Estimates, from a fitted model

For each compound: ML-estimated fundamental band gap [eV]; ML-estimated enthalpy of formation [eV/atom]; ML-estimated Vickers hardness [GPa]
K3AlO3 | 4.5 -2.3 2.67
AlRbS2 | 4.6 -1.6 1.31
CsPb0.32Sn0.68I3 | 1.3 -1.0 0.479
Y3Cu0.6Ag0.4SiSe7 | 2.1 -1.5 4.16
Ag18Mg3Se20Sr2Y4 | 1.4 -0.9 1.17
Ag2Te0.99O0.01 | 0.06 -0.12 0.316
BaCs2S4Sn | 3.4 -1.5 1.28
GeZr0.86Ti0.14O3 | 2.9 -2.7 7.2
CoO6Pb2Sc | 1.5 -1.8 7.3
CoInO3 | 1.5 -1.6 11.6
BrN6P3W | 2.2 -0.49 10.3
Fe3S4TeTi | 0.25 -0.78 3.08
As2S8Zn3 | 2.4 -0.50 2.42
As2BaGa2O7 | 4.3 -2.1 3.78
beryllium arsenide | 1.3 -0.28 6.0
BaPrCu0.9Ag0.1S3 | 2.2 -1.9 2.70
NaZnN | 1.4 -0.23 5.2
Rb2SeI6 | 1.3 -0.72 0.64
orthorhombic MgSi0.98Ge0.02O3 (space group Pbca, No. 61) | 7.8 -3.2 10.0
Na2CdGe1.92Si0.08S6 | 2.8 -0.8 1.95
AgEu3S5 | 1.5 -1.8 2.50
Ag6BrO5P | 2.1 -0.9 1.63
Ag2As2La | 0.50 -0.67 1.99
Li0.78Co0.95Sr0.05O2 | 1.3 -1.7 7.2
Nb0.8Ta0.2Cu3Se4 | 2.2 -0.58 2.77
Bi3MnNd3O14Sr3 | 1.9 -2.6 4.87
Ho2ScS2Cl5 | 3.4 -2.4 1.89
Mn3MoO10Te2 | 3.0 -1.7 3.83
Cd4Sb4Sn | 0.39 -0.06 1.71
CuSbPbS0.92Se2.08 | 1.0 -0.35 1.10
BISe | 2.8 -0.12 1.90
MnO6PdW2 | 1.6 -1.9 6.9